* P42/mnm ZnSb2O6 (101) covered by Cmcm CaTi2O4 (001), coincidence cell 2: ML-r2SCAN+rVV10 (remark: this method failed a lab check) work of separation 3.04 J/m²
* (210) B2 Co1 Nb1 surface (Pnma): an ML model of the study of adsorption in HSE06 (starting from r2SCAN's structures) adsorption energy of H by HSE06 -0.92 eV